- Al0.66Si0.34O1.24N0.29 glass: ML-r2SCAN (remark: a learned potential made the glass) predicted bandgap energy with band tails included 3.53 eV
- Mg5Be7As8 in #111: ML-r2SCAN+rVV10 hole eff. mass 0.41 m₀
- monolayer HfSe2 on VTe2: ML-r2SCAN+rVV10 with HSE06 band edges (remark: this method failed a lab check) electron Schottky barrier 0.27 eV
- Y4NCl5(001) slab in #12: ML-r2SCAN+rVV10 surface energy γ 0.27 J/m^2